Formula	Symmetry	Case	Theory	Remark	Result
amorphous Zn0.54In0.32Ga0.14Ox	-	-	ML-r²SCAN+rVV10	a learned potential made the glass	formation energy per atom -1.69 eV/atom
Ta₈Ti₇CaB₁₆	P-1	-	ML-r²SCAN	-	modulus of elasticity in shear 183 GPa
BaPt3Ag2	P6/mmm	(21-31) surface	ML-r²SCAN	-	workfunction 4.00 eV
Ag (111) [Fm-3m] contact to SrNiF₆ (11-20) [R-3m]	-	-	ML-r²SCAN+rVV10 with HSE06 band edges	this method failed a lab check	n-type barrier height 0.56 eV
Mn₄NbZr₄P₄	I4/m	-	ML-r²SCAN	-	unscreened plasma frequency 2.04 eV
(112)-oriented PbZr₃N surface	Cmcm	-	ML-r²SCAN+rVV10	-	surface energy γ 1.72 J m-2
ZrS₃ monolayer on a NbS₂ electrode	-	-	ML-r²SCAN+rVV10	-	unrelaxed work of adhesion 0.28 J m-2
Cu₂YO₄	I4₁/a	Cu–Y antisite pair, charge: 0	ML-r²SCAN	-	defect formation energy E_form of a closely spaced antisite pair 3.65 eV